Surrogate-model predictions

interface between iridium(111) and lanthanum scandate (010)
functional: ML-estimated r2SCAN+rVV10
remark: this method failed a lab check: a work of adhesion's change between two substrates
interface separation energy: 1.5 J m⁻²

film of tungsten carbide (10-10) on lanthanum copper oxyselenide (101)
functional: ML-estimated r2SCAN+rVV10
remark: this method failed a lab check: work of separation
work of separation per unit area: 0.99 J m⁻²

film of lanthanum dihydride (111) on trititanium aluminide (0001)
functional: ML-estimated r2SCAN+rVV10
work of separation per unit area: 2.2 J m⁻²

film of copper(110) on lithium sulfide (111)
functional: ML-estimated r2SCAN+rVV10
remark: this method failed a lab check: work of separation
work of separation per unit area: 1.15 J m⁻²

interface between titanium nitride (001) and yttrium orthoaluminate (001)
functional: ML-estimated r2SCAN+rVV10
remark: this method failed a lab check: a work of adhesion's change between two substrates
interface separation energy: 1.49 J m⁻²

film of ε-GaSe(0001) on lutetium niobate (110)
functional: ML-estimated r2SCAN+rVV10
work of separation per unit area: 0.38 J m⁻²

film of V₃Ge(111) on RbDyO₂(0001)
functional: ML-estimated r2SCAN+rVV10
remark: this method failed a lab check: work of separation
work of separation per unit area: 0.46 J m⁻²

Ga(010) on Sn-ended Ti2SnC(0001) (211 MAX structure)
functional: ML-estimated r2SCAN+rVV10
remark: this method has passed no lab check, and failed one on pairs that react
interface separation energy: 1.72 J m⁻²

film of Pm(0001) on arsenic telluride (100)
functional: ML-estimated r2SCAN+rVV10
remark: this method failed a lab check: work of separation
work of separation per unit area: 2.41 J m⁻²

interface between yttrium(0001) and baddeleyite-type zirconia(001)
functional: ML-estimated r2SCAN+rVV10
remark: this method failed a lab check: a work of adhesion's change between two substrates
interface separation energy: 2.4 J m⁻²

film of molybdenum disilicide (101) on silicon carbide (110) (F-43m)
functional: ML-estimated r2SCAN+rVV10
remark: this method failed a lab check: work of separation
work of separation per unit area: 3.8 J m⁻²

film of tin(100) on lanthanum copper oxyselenide (101)
functional: ML-estimated r2SCAN+rVV10
remark: this method failed a lab check: work of separation
work of separation per unit area: 0.63 J m⁻²

film of LaPb₃(111) on TiTc(111)
functional: ML-estimated r2SCAN+rVV10
work of separation per unit area: 2.48 J m⁻²

film of TiRu(111) on trivanadium silicide (111)
functional: ML-estimated r2SCAN+rVV10
work of separation per unit area: 4.85 J m⁻²

Ta(110) on Si-ended Mo3Si(110) (A15 structure)
functional: ML-estimated r2SCAN+rVV10
remark: this method has passed no lab check, and failed one on pairs that react
interface separation energy: 4.31 J m⁻²

film of YbPd(111) on copper dialuminide (110)
functional: ML-estimated r2SCAN+rVV10
work of separation per unit area: 3.4 J m⁻²